1. CsFe$_4$Se$_4$ (cesium iron selenide) (Amm2, No. 38), (210) facet, from the bulk band edges: ML-r2SCAN meta-GGA VBM depth below vacuum 4.5 eV
2. Cu2ZnSiS4 (P21/m), (001) surface, from the bulk band edges: ML-HSE06 hybrid DFT VBM depth below vacuum 5.5 eV
3. SrMoO$_4$ (strontium molybdenum oxide) (I4$_1$/a, No. 88), (112) facet, from the bulk band edges: ML-r2SCAN meta-GGA VBM depth below vacuum 7.6 eV
4. RbH2PO2 (C2/c), (010) surface, from the bulk band edges: ML-r2SCAN meta-GGA VBM depth below vacuum 6.1 eV